Rough figures, taken from calculations and perturbed at random

SiGe, K(i) in the +1 charge state, ordered zinc-blende
functional: approximate r2SCAN
hopping barrier for long-range diffusion (in all three dimensions): 1.26 eV

bixbyite In2O3 (Ia-3), nearest-neighbor pair of a H_i interstitial and Mo in place of one In atom
functional: approximate HSE06
pair binding energy at total charge +3: -0.9 eV

4H-SiC, C monovacancy directly beside the C vacancy
functional: approximate HSE06
ε(0/-1) above the valence band maximum: 2.44 eV

α-Al2O3, Hf on the Al sublattice adjacent to Ga at a site normally held by Al
functional: approximate HSE06
binding energy (attraction positive) for Ga_Al(0) + Hf_Al(+1) → Ga_Al–Hf_Al(+1): -0.04 eV

In0.5Ga0.5As, with In and Ga in alternate (001) planes (the real alloy is mostly random), Be on Ga's site next to a vacancy of As
functional: approximate HSE06
+2/0 ionization level above the VBM: 0.43 eV

wurtzite AlN, Si at a site normally held by Al in the first coordination shell of a single Al vacancy
functional: approximate HSE06
remark: v_Al can rearrange into a lower defect
binding energy for all-neutral constituents: 4.43 eV

rhombohedral LaAlO3, complex of H at an interstitial site and the Si-on-Al substitution at nearest-neighbour separation
functional: approximate HSE06
remark: Si_Al–H_i(+2) is lower with its parts further apart
ε(+2/0) above the valence band maximum: 3.76 eV

β-Si3N4, C_N substitution paired with an O atom at an interstitial site
functional: approximate HSE06
association energy for C_N(-1) + O_i(0) → C_N–O_i(-1): 2.16 eV

tetragonal SrTiO3, +2 state of Cu interstitial, unpaired electrons: 1
functional: approximate r2SCAN
migration barrier (in all three dimensions): 1.72 eV

InGaZnO4 (P2/m), nitrogen atom occupying an oxygen site, an ordered alloy
functional: approximate HSE06
thermodynamic 0/-1 level above the valence band: 1.98 eV

diamond cubic Si (Fd-3m), Au on Si's site next to interstitial C
functional: approximate HSE06
remark: Au_Si–C_i can rearrange into a lower defect
binding energy for all-neutral constituents: 1.42 eV

alpha-quartz SiO2 (P3221), C_O-C_Si complex
functional: approximate HSE06
complex binding energy for total charge +1: 4.52 eV